Machine-learning estimates, not calculations

Crystal & Theory & Remark & Work of separation [J/m²] \\
\hline
P42/mnm Ti2N(110) on Imma Ca3GeO(121) & ML-r2SCAN+rVV10 & this method failed a lab check: work of separation & 1.95 \\
P63/mmc Ho(10-10) on Pnma PdGe(111) & ML-r2SCAN+rVV10 & - & 3.41 \\
Ti$_5$Si$_4$(100)/Th$_3$N$_4$(0001) interface & ML-r2SCAN+rVV10 & this method failed a lab check: work of separation & 2.43 \\
Zr$_2$InN(10$\bar{1}$0)/Cu$_3$Au(110) interface & ML-r2SCAN+rVV10 & - & 1.97 \\
Cmcm YSi(001) on P6/mmm NbAu2(11-20) & ML-r2SCAN+rVV10 & - & 2.86 \\
ZrSe$_3$(101)/RbI(100) interface & ML-r2SCAN+rVV10 & - & 0.23 \\
ThRh$_3$(111)/TmAu(111) interface & ML-r2SCAN+rVV10 & - & 3.07 \\
TaN(10$\bar{1}$1) [P$\bar{6}$m2]/Li(111) interface & ML-r2SCAN+rVV10 & - & 2.2 \\
IrGe(011)/Er(10$\bar{1}$0) interface & ML-r2SCAN+rVV10 & - & 4.23 \\
Fm-3m CoSi2(111) on C2/c BiVO4(110) & ML-r2SCAN+rVV10 & this method failed a lab check: work of separation & 1.05 \\
Ti$_2$GaN(0001)/ZrW$_2$(111) interface & ML-r2SCAN+rVV10 & - & 5.82 \\
RuAl(110)/Fe$_3$C(110) interface & ML-r2SCAN+rVV10 & - & 3.91 \\
MgSe(100)/ZnGeP$_2$(100) interface & ML-r2SCAN+rVV10 & - & 0.7 \\
VIr$_3$(110)/NiTe$_2$(0001) interface & ML-r2SCAN+rVV10 & - & 2.57 \\
Pm-3m ScF3(110) on Fm-3m K2PdCl6(110) & ML-r2SCAN+rVV10 & - & 0.46 \\
film of Pt$_3$Sn(111) on RuO$_2$(110) & ML-r2SCAN+rVV10 & this method has passed no lab check, and failed one on pairs that react & 1.64 \\
R-3m PtTe(0001) on P63/mmc Ti2InN(0001) & ML-r2SCAN+rVV10 & - & 2.59 \\
VB(001)/NdGa$_2$(10$\bar{1}$1) interface & ML-r2SCAN+rVV10 & - & 3.55 \\
PtIn$_2$(110)/tetragonal BaTiO$_3$(110) interface & ML-r2SCAN+rVV10 & this method failed a lab check: work of separation & 0.82 \\
Pm-3m TbZn(110) on P21/m TaSe3(001) & ML-r2SCAN+rVV10 & - & 2.07 \\
HfRu(111)/TiRe(100) interface & ML-r2SCAN+rVV10 & - & 5.22 \\
P42/mnm MgSb2O6(100) on P4/nmm BaHBr(001) & ML-r2SCAN+rVV10 & - & 0.72 \\
Ti$_3$AlC(110)/BP(110) interface & ML-r2SCAN+rVV10 & this method failed a lab check: work of separation & 3.31 \\
CuAu(110)/NdSe(100) interface & ML-r2SCAN+rVV10 & - & 1.76 \\
Fm-3m Ni(111) on Pm-3m ZrIr3(100) & ML-r2SCAN+rVV10 & - & 4.79 \\
Fm-3m Li3Sb(110) on P21/c NdCuS2(001) & ML-r2SCAN+rVV10 & - & 0.79 \\
Ir(110)/PtSb(10$\bar{1}$1) interface & ML-r2SCAN+rVV10 & - & 3.63 \\
Hf$_3$Te$_2$(001)/TiGa$_3$(001) interface & ML-r2SCAN+rVV10 & - & 1.34 \\
BaMoO$_3$(100)/TbMg(100) interface & ML-r2SCAN+rVV10 & - & 3.13 \\
CuAl(001)/hexagonal C(0001) interface & ML-r2SCAN+rVV10 & - & 0.47 \\
film of RuAl(110) on CoSi$_2$(110) & ML-r2SCAN+rVV10 & this method has passed no lab check, and failed one on pairs that react & 4.24 \\
HfB$_2$(0001)/SiGe(110) interface & ML-r2SCAN+rVV10 & this method failed a lab check: work of separation & 3.99 \\